orthorhombic CaAu2Sb2 (calcium gold antimonide) (Cmmm) by ML-DFT-r2SCAN -> elastic stiffness C12 52 GPa
monoclinic C3H8N2S2 (P21/c) by ML-r2SCAN+rVV10 -> elastic stiffness C12 10 GPa
orthorhombic GdPt intermetallic (Cmcm) by ML-DFT-r2SCAN -> elastic stiffness C12 81 GPa
tetragonal Mg2IrZn6 intermetallic (P42/mnm) by ML-DFT-r2SCAN -> elastic stiffness C12 92 GPa
La2Ni3AgSi4 (P-4m2) by ML-DFT-r2SCAN -> elastic stiffness C12 54 GPa
monoclinic Ag2TeS2 (C2/m) by ML-r2SCAN+rVV10 -> elastic stiffness C12 40 GPa
tetragonal Ta4NiP (tantalum nickel phosphide) (I422) by ML-DFT-r2SCAN -> elastic stiffness C12 164 GPa
tetragonal ZrSc2InMo3Pd4 (I-4m2) by ML-DFT-r2SCAN -> elastic stiffness C12 126 GPa
monoclinic B4GeO7 (C2) by ML-DFT-r2SCAN -> elastic stiffness C12 46 GPa
triclinic VNSe4 (P-1) by ML-r2SCAN+rVV10 -> elastic stiffness C12 12 GPa
cubic TiRhCuGa intermetallic (F-43m) by ML-DFT-r2SCAN -> elastic stiffness C12 170 GPa
orthorhombic Ni2MgZn5 intermetallic (Amm2) by ML-DFT-r2SCAN -> elastic stiffness C12 85 GPa